Predictions of a model fitted to DFT.

Compound & Functional & Remark & Work of separation W$_{sep}$ [J/m^2] \\
\hline
Al$_{3}$Sc(111)/AlPO$_{4}$(10$\bar{1}$2) (berlinite structure) & ML-r2SCAN+rVV10 & this method failed a lab check & 0.66 \\
Ru(0001)/AlF$_{3}$(01$\bar{1}$2) (rhombohedral trifluoride structure) & ML-r2SCAN+rVV10 & this method failed a lab check & 0.53 \\